Learned estimates of DFT results for real and hypothetical materials (not simulated directly)

[ML-r²SCAN + spin-orbit coupling] C₁₀H₁₂FNSi₄ [P1̄, No. 2]: valence-band spin-splitting strength αv = 0.0000 eV Å
[ML-r²SCAN + spin-orbit coupling] Tb2SeSO6F2 [P1]: valence-band spin-splitting strength αv = 0.0698 eV Å
[ML-r²SCAN + spin-orbit coupling] Sr₂Ca₄Ga₃Ge₃P₃ [P1, No. 1]: valence-band spin-splitting strength αv = 0.1360 eV Å
[ML-r²SCAN + spin-orbit coupling] BaGdZnNbO6 [P1]: valence-band spin-splitting strength αv = 0.0996 eV Å
[ML-r²SCAN + spin-orbit coupling] LaInSe3 [P21/c]: valence-band spin-splitting strength αv = 0.0000 eV Å
[ML-r²SCAN + spin-orbit coupling] Rb₃HMo₂O₈ [C2/m, No. 12]: valence-band spin-splitting strength αv = 0.0000 eV Å
[ML-r²SCAN + spin-orbit coupling] SiH₆HgBr₃P [Pc, No. 7]: valence-band spin-splitting strength αv = 0.1620 eV Å
[ML-r²SCAN + spin-orbit coupling] Ra(AsF6)2 [P1]: valence-band spin-splitting strength αv = 0.0777 eV Å
[ML-r²SCAN + spin-orbit coupling] AgLiS₄ [P2/c, No. 13]: valence-band spin-splitting strength αv = 0.0000 eV Å
[ML-r²SCAN + spin-orbit coupling] Mg₄AlGa₃Cl₁₅F₅ [P2₁/c, No. 14]: valence-band spin-splitting strength αv = 0.0000 eV Å
[ML-r²SCAN + spin-orbit coupling] SnHgCd₂Se₄ [I4̄2m, No. 121]: valence-band spin-splitting strength αv = 0.3252 eV Å
[ML-r²SCAN + spin-orbit coupling] Rb₂BeBr₄ [I4̄2m, No. 121]: valence-band spin-splitting strength αv = 0.1011 eV Å
[ML-r²SCAN + spin-orbit coupling] Lu₂Mg₅O₈ [C2/c, No. 15]: valence-band spin-splitting strength αv = 0.0000 eV Å
[ML-r²SCAN + spin-orbit coupling] In₂Se₅ [C2/c, No. 15]: valence-band spin-splitting strength αv = 0.0000 eV Å
[ML-r²SCAN + spin-orbit coupling] C₁₆H₁₂F₅NO₂ [P2₁, No. 4]: valence-band spin-splitting strength αv = 0.0257 eV Å
[ML-r²SCAN + spin-orbit coupling] NaCdInS₃ [Pm, No. 6]: valence-band spin-splitting strength αv = 0.0907 eV Å
[ML-r²SCAN + spin-orbit coupling] Cs₂LiAlF₆ [Fm3̄m, No. 225]: valence-band spin-splitting strength αv = 0.0000 eV Å
[ML-r²SCAN + spin-orbit coupling] BaCuScTe₂Se [Cmcm, No. 63]: valence-band spin-splitting strength αv = 0.0000 eV Å
[ML-r²SCAN + spin-orbit coupling] PbHfTi₂O₈ [C2/c, No. 15]: valence-band spin-splitting strength αv = 0.0000 eV Å
[ML-r²SCAN + spin-orbit coupling] Ca₃Ce₂HfP₆ [C2/m, No. 12]: valence-band spin-splitting strength αv = 0.0000 eV Å
[ML-r²SCAN + spin-orbit coupling] KAg₂YCl₆ [R3, No. 146]: valence-band spin-splitting strength αv = 0.1082 eV Å
[ML-r²SCAN + spin-orbit coupling] CaSeF6 [R-3m]: valence-band spin-splitting strength αv = 0.0000 eV Å
[ML-r²SCAN + spin-orbit coupling] Ca₃CoTlO₆ [P1̄, No. 2]: valence-band spin-splitting strength αv = 0.0000 eV Å
[ML-r²SCAN + spin-orbit coupling] Rb₂Zn₃S₄ [Ibam, No. 72]: valence-band spin-splitting strength αv = 0.0000 eV Å
[ML-r²SCAN + spin-orbit coupling] CsKNa₁₀Br₁₂ [C2/m, No. 12]: valence-band spin-splitting strength αv = 0.0000 eV Å
[ML-r²SCAN + spin-orbit coupling] SrZr₄N₆ [Cmcm, No. 63]: valence-band spin-splitting strength αv = 0.0000 eV Å
[ML-r²SCAN + spin-orbit coupling] Ca₁₂SbP₂Br₆N₃ [P1, No. 1]: valence-band spin-splitting strength αv = 0.0956 eV Å
[ML-r²SCAN + spin-orbit coupling] Na₆WN₄ [P4₂/nmc, No. 137]: valence-band spin-splitting strength αv = 0.0000 eV Å
[ML-r²SCAN + spin-orbit coupling] Rb₃CePu₂S₆ [C2/m, No. 12]: valence-band spin-splitting strength αv = 0.0000 eV Å
[ML-r²SCAN + spin-orbit coupling] CsSb₆WBrO₁₂ [P1̄, No. 2]: valence-band spin-splitting strength αv = 0.0000 eV Å
[ML-r²SCAN + spin-orbit coupling] C₂₀H₁₂Ta₂O₈ [P1̄, No. 2]: valence-band spin-splitting strength αv = 0.0000 eV Å
[ML-r²SCAN + spin-orbit coupling] Rb₂Al(CO₃)(AsO₄) [P2₁/m, No. 11]: valence-band spin-splitting strength αv = 0.0000 eV Å